Surrogate-model predictions for real and hypothetical materials (not simulated directly):

* MnHf(SO4)3 (R3c): ML-r2SCAN+U vibrational free energy (100 K) 90.6 meV/atom
* ZnMgNa2F6 (Cmcm, No. 63): ML-r2SCAN electron density of states mass 0.56 m_e
* PdRuRhGe (I-4m2): ML-r2SCAN elastic constant (C13) 193 GPa
* C14H12Se3NO4 (P-1, No. 2): ML-r2SCAN+rVV10 shifted to the HSE06 gap onset of direct absorption at 1 per μm 1.53 eV
* Sr-Ca-La-O glass (cation ratio Sr:Ca:La = 45:38:17): ML-r2SCAN with HSE06's shift (remark: a learned potential made the glass; this method failed a lab check) refractive index at 633 nm 1.906
* Sr2Ga3AgBIr (Pmm2, No. 25): ML-r2SCAN sunlight absorbed by an opaque piece 43.4 %
* HfPo7O16 (C2/c, No. 15): ML-r2SCAN strongest infrared line 281 cm-1
* Sn3Fe4Sc20Zr2Mg15 (Cmmm, No. 65): ML-r2SCAN lowest plasmon 13.1 eV